Task: estimate the ML-DFT-r2SCAN result for ZrPt5 (space group C2/m).
Answer: interband ε2 (1.5 eV) 33

Task: estimate the ML-DFT-r2SCAN result for Pd8Co3Nb10Mg12 (space group P4/mmm).
Answer: interband ε2 (1.5 eV) 33

Task: estimate the ML-DFT-r2SCAN result for Nd5Mg41Zn13Rh (space group Fmm2).
Answer: interband ε2 (1.5 eV) 37

Q: What does ML-DFT-r2SCAN give for ScLiGe (space group P-62m)?
A: The interband ε2 (1.5 eV) is 21.

Task: estimate the ML-DFT-r2SCAN result for MgPrSi (space group P-62m).
Answer: interband ε2 (1.5 eV) 21

Q: What does ML-DFT-r2SCAN give for DyMnGe (space group Pnma)?
A: The interband ε2 (1.5 eV) is 18.

Q: What does ML-DFT-r2SCAN give for TaHf2Sc3N6 (space group C2/m)?
A: The interband ε2 (1.5 eV) is 6.

Task: estimate the ML-DFT-r2SCAN result for Ca2Sm4Al2Ga (space group P63/mmc).
Answer: interband ε2 (1.5 eV) 26

Task: estimate the ML-DFT-r2SCAN result for Pd3Mg2As3 (space group Pmmm).
Answer: interband ε2 (1.5 eV) 21

Q: What does ML-DFT-r2SCAN give for Sc2Rh4CuAl (space group P4/mmm)?
A: The interband ε2 (1.5 eV) is 25.

Task: estimate the ML-DFT-r2SCAN result for PbTl5Si3 (space group R3m).
Answer: interband ε2 (1.5 eV) 32

Q: What does ML-DFT-r2SCAN give for Ga8SrBaSi3P3 (space group Cm)?
A: The interband ε2 (1.5 eV) is 12.

Q: What does ML-DFT-r2SCAN give for RhLaIn3 (space group C2/m)?
A: The interband ε2 (1.5 eV) is 26.

Task: estimate the ML-DFT-r2SCAN result for Au3Cu2Ge (space group P4/mmm).
Answer: interband ε2 (1.5 eV) 23

Task: estimate the ML-DFT-r2SCAN result for Pd7ScSi2 (space group I4/mmm).
Answer: interband ε2 (1.5 eV) 23

Task: estimate the ML-DFT-r2SCAN result for Ba3Rh4Sn4 (space group Amm2).
Answer: interband ε2 (1.5 eV) 18

Task: estimate the ML-DFT-r2SCAN result for IrGa2Sn (space group Cmcm).
Answer: interband ε2 (1.5 eV) 30

Q: What does ML-DFT-r2SCAN give for ZnY (space group Pnma)?
A: The interband ε2 (1.5 eV) is 22.

Q: What does ML-DFT-r2SCAN give for Ga4PdCu3Sr2 (space group P1)?
A: The interband ε2 (1.5 eV) is 24.

Q: What does ML-r2SCAN+rVV10 give for AgTe12Ir12Au (space group P1)?
A: The interband ε2 (1.5 eV) is 19.

Q: What does ML-DFT-r2SCAN give for Ir2CsOS2 (space group P4/mmm)?
A: The interband ε2 (1.5 eV) is 1.9.

Task: estimate the ML-DFT-r2SCAN result for Ru2CoFe (space group Cmcm).
Answer: interband ε2 (1.5 eV) 55

Task: estimate the ML-DFT-r2SCAN result for Y2ScB6 (space group Pbam).
Answer: interband ε2 (1.5 eV) 11

Q: What does ML-DFT-r2SCAN give for Pd6TaSr (space group P4/mmm)?
A: The interband ε2 (1.5 eV) is 30.